Q: What does ML-HSE06 give for amorphous SiO2-TiO2 (molar ratio 70:30) (remark: a learned potential made the glass)?
A: The estimated band gap including tail states is 4.84 eV.

Q: What does ML-r2SCAN with HSE06's shift give for amorphous SiO2–WO3–ZrO2 (58 mol% SiO2, 29 mol% WO3, 13 mol% ZrO2) (remark: a learned potential made the glass; this method failed a lab check)?
A: The estimated Tauc-plot optical bandgap is 4.49 eV.

Q: What does ML-HSE06 give for a (131)-oriented surface of FeGeS2 in C222, #21 (from the bulk band edges)?
A: The ionization potential (IP) is 5.73 eV.

Task: estimate the ML-r2SCAN+rVV10 with HSE06 band edges result for a tetragonal MnPt(110)/orthorhombic Ag2BaSnS4(001) stack (remark: this method failed a lab check).
Answer: φ_Bn 1.00 eV